Machine-learning estimates, not calculations

TmTl(100) deposited on Nb<sub>3</sub>Sn(100) | surrogate r2SCAN+rVV10 | interfacial work of separation 3.08 J/m²
I41/amd Sn(110) on P6/mmm NbAu2(11-20) | surrogate r2SCAN+rVV10 | interfacial work of separation 2.32 J/m²
TmIn<sub>3</sub>(110) deposited on Al(100) | surrogate r2SCAN+rVV10 | interfacial work of separation 1.67 J/m²
NdRhO<sub>3</sub>(100) deposited on CaTiO<sub>3</sub>(001) | surrogate r2SCAN+rVV10 | interfacial work of separation 2.81 J/m²
LuS(100) deposited on Rh(100) | surrogate r2SCAN+rVV10 | interfacial work of separation 3.46 J/m²
hexagonal C(0001) deposited on LaGa<sub>2</sub>(10-12) | surrogate r2SCAN+rVV10 | interfacial work of separation 0.76 J/m²
Pt<sub>3</sub>Si(11-1) deposited on Co<sub>2</sub>FeAl(100) | surrogate r2SCAN+rVV10 | interfacial work of separation 3.9 J/m²
Na(110) deposited on TaIr<sub>3</sub>(100) | surrogate r2SCAN+rVV10 | interfacial work of separation 1.73 J/m²
Re(0001) on WSi2(001) (molybdenum disilicide structure) | surrogate r2SCAN+rVV10 (remark: this method has passed no lab check, and failed one on pairs that react) | interfacial work of separation 4.67 J/m²
Fm-3m Pd(110) on P-421m BaTe3(100) | surrogate r2SCAN+rVV10 (remark: this method failed a lab check: work of separation) | interfacial work of separation 2.54 J/m²
ZrPtGe(101) deposited on Cu<sub>2</sub>HgGeS<sub>4</sub>(110) | surrogate r2SCAN+rVV10 (remark: this method failed a lab check: work of separation) | interfacial work of separation 1.81 J/m²
Ta(110) bonded to Al-ended Nb<sub>2</sub>AlC(0001) | surrogate r2SCAN+rVV10 (remark: this method has passed no lab check, and failed one on pairs that react) | interfacial work of separation 4.4 J/m²
Nb<sub>2</sub>Se(100) deposited on Hf<sub>5</sub>Ge<sub>3</sub>(10-10) | surrogate r2SCAN+rVV10 | interfacial work of separation 2.87 J/m²
TiSi(110) deposited on LiAlGe(110) | surrogate r2SCAN+rVV10 (remark: this method failed a lab check: work of separation) | interfacial work of separation 1.64 J/m²
ZrSi(001) deposited on Al(111) | surrogate r2SCAN+rVV10 | interfacial work of separation 2.44 J/m²
BaAg<sub>5</sub>(11-21) deposited on Nb<sub>2</sub>Se<sub>3</sub>(10-1) | surrogate r2SCAN+rVV10 | interfacial work of separation 1 J/m²